AlBiO3 (R-3) (at 300 kelvin) was studied in ML-r2SCAN+rVV10, where its isotopically pure lattice thermal conductivity equals 14 W/(m K).
Lu3O5Rb2 (Fm-3m) (at 300 kelvin) was studied in ML-r2SCAN, where its isotopically pure lattice thermal conductivity equals 7 W/(m K).
Within ML-r2SCAN, B6Cs4Sn5Te6 (F23) (temperature: 300) is found to have a mean lattice thermal conductivity with one isotope of each element at 300 K by the Boltzmann equation in r2SCAN of 0.26 W/(m K).
BaO6PV (P21/c) (at 300 kelvin) was studied in ML-r2SCAN, where its isotopically pure lattice thermal conductivity equals 1.6 W/(m K).
B14Gd7Ni2O47Sc2Ti7 (P-1) (at 300 kelvin) was studied in ML-r2SCAN+U, where its isotopically pure lattice thermal conductivity equals 5 W/(m K).
Fe2GeMgS3Se (Cm) was studied in ML-r2SCAN, where its mean lattice thermal conductivity with one isotope of each element at 300 K by the Boltzmann equation in r2SCAN equals 5 W/(m K).
Within ML-r2SCAN+rVV10, CsKPdS2 (Imm2) (at 300 kelvin) is found to have an isotopically pure lattice thermal conductivity of 2.4 W/(m K).
Ba2CaFe2O6 (I4/mmm) (at 300 K) was studied in ML-r2SCAN+U, where its isotopically pure lattice thermal conductivity equals 5 W/(m K).